Estimated by a model fitted to DFT

Formula  Functional  Remark  Work of separation W_sep [J m-2]
I4/m Ta4N5(001) covered by P21/m tantalum trisulfide (10-2)  estimated r2SCAN+rVV10  -  0.94
Pna21 zinc silicon nitride (010) covered by Pnma TcP3(100)  estimated r2SCAN+rVV10  -  1.96
F-43m SiC(110) on P-3m1 MgI2(0001)  estimated r2SCAN+rVV10  -  0.27
P-3m1 BaMg2Sb2(0001) covered by C2/m cobalt monogermanide (110)  estimated r2SCAN+rVV10  this method failed a lab check: work of separation  1.64
I-42m copper cadmium tin sulfide (001) covered by Fm-3m xenon(100)  estimated r2SCAN+rVV10  -  0.18
Fd-3m SrPd2(100) on Pnma Ni2Ge(001)  estimated r2SCAN+rVV10  -  2.67
P42/mnm magnesium hydride (110) covered by Cmcm scandium digermanide (010)  estimated r2SCAN+rVV10  this method failed a lab check: work of separation  1.07
P6222 tantalum digermanide (0001) covered by I4/mcm pentamolybdenum trisilicide (110)  estimated r2SCAN+rVV10  -  3.78
P63/mcm Hf5Ge3(10-10) covered by P4/mmm TaRu(111)  estimated r2SCAN+rVV10  -  4.47
I-42m Ag2BaGeS4(001) on I4/mmm PbF4(001)  estimated r2SCAN+rVV10  -  0.62
Pnma LaAsTe(001) covered by Pnma BiCuS2(001)  estimated r2SCAN+rVV10  -  0.67
Pd(001) on TiAl-ended Ti3AlC(111) (antiperovskite structure)  estimated r2SCAN+rVV10  this method has passed no lab check, and failed one on pairs that react  5.18
P42/mnm tin dioxide (100) covered by P42/nmc mercuric iodide (001)  estimated r2SCAN+rVV10  -  0.24
P42/mnm GeO2(110) on I-42d ZnGeAs2(110)  estimated r2SCAN+rVV10  -  0.46
Im-3m chromium(111) covered by Fm-3m platinum(111)  estimated r2SCAN+rVV10  -  5.33
AgMg(110) coating on gallium oxide (11−20) (corundum type)  estimated r2SCAN+rVV10  this method failed a lab check: a work of adhesion's change between two substrates  1.6
R-3 MgPdF6(01-12) covered by R-3m strontium orthovanadate (0001)  estimated r2SCAN+rVV10  -  0.65
Pbcn FeAl3Si2(110) covered by Fm-3m platinum(111)  estimated r2SCAN+rVV10  -  4.56
R-3m B6O(01-12) on P2/c GdTaO4(001)  estimated r2SCAN+rVV10  -  2.69
P-6m2 ZrTe(10-10) on R-3c Ti2O3(11-20)  estimated r2SCAN+rVV10  -  0.42
Fmmm Rb2P3(111) covered by R32 trinickel diselenide (10-11)  estimated r2SCAN+rVV10  this method failed a lab check: work of separation  0.58
P-3m1 barium magnesium niobate (0001) covered by Pnnm ruthenium diphosphide (010)  estimated r2SCAN+rVV10  -  0.64
P6/mmm tantalum diboride (10-11) covered by Fm-3m Co2FeAl(100)  estimated r2SCAN+rVV10  -  4.38
Fd-3m SrPd2(111) covered by P213 PdGa(110)  estimated r2SCAN+rVV10  -  2.45